Estimated by a model fitted to DFT

formula & symmetry & case & method & result \\
\hline
HfSiO4 & I41/amd & interstitially diffusing Mn, q = +3, zircon-type & estimated r2SCAN & migration barrier 0.64 eV \\
ZrO2 & P21/c & vacancy-mediated Be_Zr (V_Zr partner) in the -6 charge state, monoclinic & ML-estimated HSE06 & migration barrier 1.84 eV \\
SiO2 & P3221 & N migration by the interstitial mechanism, α-quartz, charge +1 & surrogate r2SCAN & long-range migration barrier 1.58 eV \\
GaP & F-43m & N hopping via vacancies, zinc-blende, on P's site, paired with a vacancy of P, charge +1 & estimated r2SCAN & migration enthalpy 2.75 eV \\
AlAs & F-43m & Ta migration by the interstitial mechanism, zinc-blende, charge +1 & ML-predicted r2SCAN & migration barrier 1.84 eV \\
Ni & Fm-3m & vacancy-mediated Te diffusion, fcc, on Ni's site, paired with a vacancy of Ni & ML-r2SCAN & hopping barrier for long-range diffusion 1.36 eV \\
GeO2 & P42/mnm & W atom at an interstitial site in charge state +2, rutile & ML-r2SCAN & migration enthalpy 1.58 eV \\
germanium & - & +3 state of interstitial Mo & surrogate r2SCAN & long-range migration barrier 1.28 eV \\
YOF & - & substitutional Be on the Y sublattice diffusing with a Y vacancy in the -4 charge state, rhombohedral & surrogate r2SCAN & diffusion barrier 2.37 eV \\
YF3 & - & Pd interstitial, q = 0, orthorhombic & estimated HSE06 & migration energy 0.74 eV \\
GaSb & - & diffusing B interstitials, q = -1, zinc-blende & ML-estimated r2SCAN & migration enthalpy 0.77 eV \\
Al2O3 & C2/m & Si_O-V_O pair in charge state -2, θ-phase & surrogate HSE06 & activation energy for migration 4.39 eV \\
In2O3 & Ia-3 & Cu on the In site paired with a In vacancy with charge -5, bixbyite & ML-predicted HSE06 & energy barrier for diffusion (excluding formation) 1.88 eV \\
HfZrO4 & Pc & migration of interstitial Au, ordered ferroelectric, charge +1 & ML-estimated r2SCAN & rate-limiting migration barrier 1.25 eV \\
Y3Al5O12 & - & mobile interstitial W [0], garnet & ML-predicted r2SCAN & migration enthalpy 1.29 eV \\
C54 TiSi2 & - & Ru_Si–V_Si pair & ML-r2SCAN & migration enthalpy 1.51 eV \\
WS2 & P63/mmc & In(i) [+3], bulk 2H & ML-predicted r2SCAN & hopping barrier for long-range diffusion 1.37 eV \\
Sc2O3 & - & Sn interstitial, q = +2, bixbyite & surrogate r2SCAN & migration barrier 1.7 eV \\
TaC & Fm-3m & Ag migration by the vacancy mechanism, rock-salt, on C's site, paired with a vacancy of C & ML-predicted r2SCAN & energy barrier for diffusion (excluding formation) 4.2 eV \\
silicon & - & In on the Si site paired with a Si vacancy carrying total charge -2 & ML-predicted r2SCAN & migration barrier 1.95 eV \\
zircon, ZrSiO4 & - & interstitial Se atom with charge 0 & ML-estimated r2SCAN & energy barrier for diffusion (excluding formation) 0.39 eV \\
Cu2O & - & Au on interstitial sites in charge state +1, cuprite & ML-r2SCAN & rate-limiting migration barrier 0.38 eV \\
zinc-blende ZnS & - & interstitial Sb in charge state +3 & ML-r2SCAN & kinetic barrier to long-range diffusion 1.23 eV \\
LiTaO3 & - & Ar atom at an interstitial site in the 0 charge state, rhombohedral & estimated r2SCAN & migration barrier 0.91 eV \\
polar orthorhombic HfO2 & - & interstitial B atom [-3] & ML-estimated r2SCAN & hopping barrier for long-range diffusion 1.39 eV \\
ZnTe & F-43m & W_Zn–V_Zn complex with charge +2, zinc-blende & estimated r2SCAN & long-range migration barrier 1.84 eV \\
Si2N2O & Cmc21 & C migration by the interstitial mechanism, orthorhombic, charge 0 & ML-predicted r2SCAN & energy barrier for diffusion (excluding formation) 2.08 eV \\
BeO & P63mc & Sc_i^+3, wurtzite & ML-estimated r2SCAN & long-range migration barrier 2.09 eV \\
zinc-blende GaAs & - & diffusing O interstitials carrying total charge -2 & ML-predicted r2SCAN & hopping barrier for long-range diffusion 1.8 eV \\
Ga2O3 & C2/m & Mn on Ga moving with a neighbouring V_Ga, q = -3, β-phase & ML-r2SCAN & migration barrier 1.99 eV \\
MoS2 & P63/mmc & +2 state of Ni_i, bulk 2H & surrogate r2SCAN & migration energy 1.08 eV \\
TiO2 & P42/mnm & interstitial Au diffusion, rutile, charge +2 & ML-estimated r2SCAN & rate-limiting migration barrier 0.7 eV \\